All results below come from a machine-learned surrogate that estimates what the named method would give; none is a calculation or measurement. Some random noise has been added.

Result for H occupying one Ge site and an extra Cr atom between lattice sites in adjacent positions in the SiGe lattice (remark: all defects neutral), ML-predicted HSE06 level, defect-pair binding energy: 2.4 eV.
Within ML-predicted r2SCAN+rVV10, the relaxed work of adhesion for the K(110)/calcium hexaboride-type LaB6(111) junction incorporating B at a coverage of 4.00 ML (remark: this method has passed no lab check, and failed one on pairs that react) comes to about 1.6 J/m2.
If you need the work of adhesion (energy per area to part the interface into relaxed surfaces, leaving the impurity where the energy is lower) for Pd(111) deposited over Al at a coverage of 0.88 ML on PdCoO2(01-12) (delafossite structure) (remark: this method has passed no lab check, and failed one on pairs that react), ML-predicted r2SCAN+rVV10 gives 3.22 J/m2.
The predicted separation energy per unit area (after relaxation, impurity kept on the side that minimizes the energy) for Y(0001) on polar orthorhombic hafnia-type HfO2(210) with 2.6 atoms/nm² of O trapped beneath the film (remark: this method failed a lab check: a work of adhesion's change between two substrates), using ML-predicted r2SCAN+rVV10, is about 2.41 J/m².
ML-predicted HSE06 | P at a site normally held by O paired with the N_i defect at nearest-neighbour distance in Ga2O3 (C2/m) | pair binding energy (energy of the isolated neutral defects minus that of the neutral pair) | 3.07 eV
Our ML-predicted r2SCAN estimate of the work of adhesion (energy per area to part the interface into relaxed surfaces, leaving the impurity where the energy is lower) for the In(101)/FeB-type HfSi(111) junction incorporating 10.4 atoms of B per square nanometre (remark: not checked against measurements) is about 0.63 J/m².
